Surrogate-model predictions

Task: estimate the ML-estimated r²SCAN+rVV10 result for Pt<sub>3</sub>Sn(111)/WSi<sub>2</sub>(101) (remark: this method has passed no lab check, and failed one on pairs that react).
Answer: work of separation 3.3 J/m²

Task: estimate the ML-estimated r²SCAN+rVV10 result for I4/mmm In(001) on P6<sub>3</sub>/mmc ZrNi<sub>3</sub>(10-11).
Answer: work of separation 3.2 J/m²

Q: What does ML-estimated r²SCAN+rVV10 give for P6<sub>3</sub>/mmc Cd(0001) on R-3m KLaTe<sub>2</sub>(0001) (remark: this method failed a lab check: work of separation)?
A: The work of separation is 0.24 J/m².

Q: What does ML-estimated r²SCAN+rVV10 give for P6<sub>3</sub>/mmc Ru(10-10) on P4/nmm BaHCl(001) (remark: this method failed a lab check: work of separation)?
A: The work of separation is 1.1 J/m².

Task: estimate the ML-estimated r²SCAN+rVV10 result for Pm-3m HoRh(100) on P6<sub>3</sub>/mmc Sr(10-11).
Answer: work of separation 2.28 J/m²

Task: estimate the ML-estimated r²SCAN+rVV10 result for Ccce AuSn<sub>4</sub>(001) on P-3m1 Ba<sub>5</sub>Ta<sub>4</sub>O<sub>15</sub>(0001) (remark: this method failed a lab check: work of separation).
Answer: work of separation 0.51 J/m²

Task: estimate the ML-estimated r²SCAN+rVV10 result for P4<sub>2</sub>/mnm MgSb<sub>2</sub>O<sub>6</sub>(001) on Fm-3m CaO(100).
Answer: work of separation 1.79 J/m²

Q: What does ML-estimated r²SCAN+rVV10 give for Fm-3m Ag(111) on C2/c BiO<sub>2</sub>(11-1) (remark: this method failed a lab check: work of separation)?
A: The work of separation is 1.33 J/m².

Q: What does ML-estimated r²SCAN+rVV10 give for Fd-3m MgCu2(111) on F-43m AlSb(111)B (remark: this method failed a lab check: work of separation)?
A: The work of separation is 1.9 J/m².

Task: estimate the ML-estimated r²SCAN+rVV10 result for Fm-3m Fe<sub>3</sub>Si(111) on P-3m1 MgBr<sub>2</sub>(0001) (remark: this method failed a lab check: work of separation).
Answer: work of separation 0.35 J/m²

Q: What does ML-estimated r²SCAN+rVV10 give for P6/mmm NbB<sub>2</sub>(0001) on P6<sub>3</sub>/mmc Zr(0001)?
A: The work of separation is 7.52 J/m².

Q: What does ML-estimated r²SCAN+rVV10 give for P6422 TaSi2(0001) on Pm-3m TbMg(111)?
A: The work of separation is 2.69 J/m².

Q: What does ML-estimated r²SCAN+rVV10 give for Fm-3m Ca(110) on Pm-3m ThTe(110)?
A: The work of separation is 1.25 J/m².

Task: estimate the ML-estimated r²SCAN+rVV10 result for P-31m PbSb<sub>2</sub>O<sub>6</sub>(11-20) on P2<sub>1</sub>2<sub>1</sub>2<sub>1</sub> BaSiO<sub>3</sub>(001).
Answer: work of separation 1.29 J/m²

Task: estimate the ML-estimated r²SCAN+rVV10 result for P4/mmm TaRu(101) on Fm-3m ZrO<sub>2</sub>(110) (remark: this method failed a lab check: work of separation).
Answer: work of separation 2.56 J/m²

Q: What does ML-estimated r²SCAN+rVV10 give for Pm-3m HoRh(111) on P6<sub>3</sub>mc CdSe(0001)A (remark: this method failed a lab check: work of separation)?
A: The work of separation is 2.04 J/m².

Task: estimate the ML-estimated r²SCAN+rVV10 result for Fe(110)/CaF<sub>2</sub>(110) (remark: this method failed a lab check: a work of adhesion's change between two substrates).
Answer: work of separation 0.58 J/m²

Q: What does ML-estimated r²SCAN+rVV10 give for I4/mcm Ni<sub>2</sub>B(110) on R-3m PtCoO<sub>2</sub>(01-12)?
A: The work of separation is 2.75 J/m².

Task: estimate the ML-estimated r²SCAN+rVV10 result for Re(0001)/zinc blende-type BN(110) (remark: this method failed its lab check).
Answer: work of separation 2.41 J/m²

Q: What does ML-estimated r²SCAN+rVV10 give for P6<sub>3</sub>/mmc Zr(10-10) on Pnnm RuAs<sub>2</sub>(001) (remark: this method failed a lab check: work of separation)?
A: The work of separation is 4.26 J/m².

Task: estimate the ML-estimated r²SCAN+rVV10 result for Fm-3m Th(100) on P-3m1 SrZn<sub>2</sub>P<sub>2</sub>(10-11) (remark: this method failed a lab check: work of separation).
Answer: work of separation 1.29 J/m²

Q: What does ML-estimated r²SCAN+rVV10 give for Pm-3m TmMg(110) on F-43m NbRuSb(100) (remark: this method failed a lab check: work of separation)?
A: The work of separation is 2.78 J/m².

Q: What does ML-estimated r²SCAN+rVV10 give for Fm-3m ScB12(100) on Fm-3m Pd(111)?
A: The work of separation is 4.13 J/m².

Q: What does ML-estimated r²SCAN+rVV10 give for Fm-3m YH<sub>2</sub>(111) on P6<sub>3</sub>mc BeO(11-20) (remark: this method failed a lab check: work of separation)?
A: The work of separation is 0.9 J/m².

Q: What does ML-estimated r²SCAN+rVV10 give for Fm-3m TaN(100) on Fm-3m Li<sub>2</sub>Se(110) (remark: this method failed a lab check: work of separation)?
A: The work of separation is 0.93 J/m².

Task: estimate the ML-estimated r²SCAN+rVV10 result for I4/mmm In(001) on P4<sub>2</sub>/mnm MnF<sub>2</sub>(100) (remark: this method failed a lab check: work of separation).
Answer: work of separation 0.4 J/m²

Task: estimate the ML-estimated r²SCAN+rVV10 result for Cmce Ga(100) on Fm-3m TaC(100).
Answer: work of separation 1.32 J/m²

Q: What does ML-estimated r²SCAN+rVV10 give for Fm-3m LaH<sub>2</sub>(111) on Pm-3m FeCo(110)?
A: The work of separation is 2.33 J/m².

Q: What does ML-estimated r²SCAN+rVV10 give for Cmcm NiB(010) on Pm-3m TbHg(110)?
A: The work of separation is 2.81 J/m².

Task: estimate the ML-estimated r²SCAN+rVV10 result for Pmmn Cu<sub>3</sub>Al(100) on P6<sub>3</sub>/mmc Zr(0001).
Answer: work of separation 3.58 J/m²

Q: What does ML-estimated r²SCAN+rVV10 give for Fd-3m YPt<sub>2</sub>(111) on Fm-3m Ir(110)?
A: The work of separation is 4.76 J/m².

Task: estimate the ML-estimated r²SCAN+rVV10 result for Sr(111)/LiGaO<sub>2</sub>(010) (remark: this method failed a lab check: a work of adhesion's change between two substrates).
Answer: work of separation 2.02 J/m²